Machine-learning estimates.

Crystal	Space group	Method	Hole mass [m_e]
bromophenylboronic acid (C₆H₆BBrO₂)	P1̄, no. 2	ML-r2SCAN+rVV10	5